Learned estimates of DFT results.

[ML-r2SCAN] InTlCu2 [P63/mmc]: predicted bandgap = 0.0 eV
[ML-PBEsol] hafnium copper nickel sulfide Hf₆Cu₂NiS₁₂ [#216]: predicted bandgap = 0.0 eV
[ML-r2SCAN] intermetallic Ba₂PtAgZn [#38]: predicted bandgap = 0.0 eV
[ML-r²SCANh] alpha-Bi₂O₁₁Ti₄: predicted bandgap = 3.5 eV
[ML-r2SCAN] B₄CW₅ [#115]: predicted bandgap = 0.0 eV
[ML-r2SCAN] Hf3Sc6Si2Ni9Rh [I-4m2]: predicted bandgap = 0.0 eV
[ML-r²SCAN+rVV10] Ca₂GeS₃Se₃Si [#11]: predicted bandgap = 2.1 eV
[ML-r2SCAN] intermetallic ZrWV [#74]: predicted bandgap = 0.0 eV